Machine-learning estimates for known or invented materials (not calculations):

ML-HSE run on Sr2LaCr2OF12 (P21/c) finished: electronic part of the relative permittivity (εel) = 2.52
ML-HSE run on F₁₇La₅Sr (P1, triclinic) finished: electronic part of the relative permittivity (εel) = 2.55
ML-r²SCAN and HSE06 run on NiO₃₆Si₂Sr₁₈Ti₆ (Fmmm, orthorhombic) finished: electronic part of the relative permittivity (εel) = 4.18
ML-HSE run on CsGa₅Ge₅O₂₀Tl₄ (P4̄, tetragonal) finished: electronic part of the relative permittivity (εel) = 3.03
ML-r²SCAN+U and HSE06 run on CaO₂Rb₂ (I4/mmm, tetragonal) finished: electronic part of the relative permittivity (εel) = 2.79
ML-HSE run on Cs₂F₁₀K₂NiSn (P4/mmm, tetragonal) finished: electronic part of the relative permittivity (εel) = 2.08
ML-r²SCANh run on O₄PoZr (P4₂/mmc, tetragonal) finished: electronic part of the relative permittivity (εel) = 5.80
ML-HSE run on F₈PaRbTl₂ (I4̄m2, tetragonal) finished: electronic part of the relative permittivity (εel) = 2.61